Crystal & Symmetry & Method & Estimated VBM–CBM gap [eV] \\
\hline
LaBi₂O₄I & #169 & ML-GW (G0W0 from HSE06) & 3.25 \\
TaVO₅ & #15 & ML-HSE & 3.59 \\
MgSc₆Te₈ & #225 & ML-HSE & 0.00 \\
ZnAl₂GeN₄ & #26 & ML-DD-r2SCANH with spin-orbit coupling & 5.02 \\